Within ML-r²SCAN, Ce₂Co₃Ru (R-3m) is found to have a Drude plasma frequency of 2.89 eV.
The (010) surface of RbSmZnTe3 (Cmcm) (from the bulk band edges) was studied in ML-r2SCAN+rVV10 (remark: 4f levels left out), where its VBM depth below vacuum equals 3.25 eV.
an InP₃/CdTe(110) Schottky contact was studied in ML-r²SCAN, where its γ_int equals 0.77 J/m2.
Within ML-r2SCAN+D3, non-crystalline As₂₃Ga₉Ge₁₀S₅₈ (remark: a learned potential made the glass) is found to have a ΔE_form of -0.25 eV atom⁻¹.
Within ML-r2SCAN+rVV10, CsKSnS3 (C2/m) is found to have an effective hole mass of 2.95 m_e.
Within ML-r²SCAN, YbAsO₄ (I-4) (T/K = 300) is found to have a lattice contribution to thermal conductivity in the isotopically pure limit of 5.1 W/mK.
Within ML-HSE06 with spin–orbit coupling, the junction between In₀.₁₂₅Al₀.₆₈₇₅Ga₀.₁₈₇₅N and In₀.₁₂₅Al₀.₈₇₅N, coherently strained to (0001)-oriented Al₀.₁₈₇₅Ga₀.₈₁₂₅N (remark: this method failed a lab check) is found to have a conduction band offset of In₀.₁₂₅Al₀.₈₇₅N with respect to In₀.₁₂₅Al₀.₆₈₇₅Ga₀.₁₈₇₅N of 0.24 eV.
Sb₄N₄Cl₅(10-1) surface (C2/m) was studied in ML-r2SCAN+rVV10, where its surface energy γ equals 0.19 J/m2.
the Al(111)/B-ended ZrB₂(0001) interface was studied in ML-r2SCAN+rVV10 (remark: this method failed a lab check), where its work of separation (WoS) equals 3.63 J/m2.
Within ML-HSE06, N on the Te site in Ge₂HgSiTe₂Se₂ (C2) (remark: further charges may be stable) is found to have an E(0/1−) - E_VBM of 0.02 eV.
the junction between BaSnO₃ and SrHfO₃, coherently strained to (001)-oriented KTa₀.₇₅Nb₀.₂₅O₃ was studied in an ML model of a dielectric-dependent hybrid with spin–orbit coupling (remark: this method failed a lab check), where its conduction band offset of SrHfO₃ with respect to BaSnO₃ equals 2.95 eV.
amorphous Y47Te41S12 was studied in ML-r2SCAN+rVV10 (remark: a learned potential made the glass), where its per-atom formation energy equals -1.39 eV atom⁻¹.
Sn6GeP2Te3 (C2/m) was studied in ML-r2SCAN+rVV10, where its shear modulus μ equals 29.0 GPa.
Within ML-r2SCAN with hybrid band edges, amorphous Y0.9Al0.1O1.5 on Si (remark: a learned potential made the glass; this method failed a lab check) is found to have a ΔE_c (barrier for electrons) of 1.74 eV.
the junction between NaTaO₃ and LaAlO₃, coherently strained to (001)-oriented NaNbO₃ was studied in an ML model of a dielectric-dependent hybrid with spin–orbit coupling (remark: this method failed a lab check), where its valence band offset of NaTaO₃ with respect to LaAlO₃ equals -0.34 eV.
Within an ML model of the study of adsorption in HSE06+D4 (starting from r2SCAN+rVV10's structures), Tm₂Ni₃Ga₅(11-22) surface (P-6m2) is found to have a CO adsorption energy (HSE06+D4) of -1.96 eV.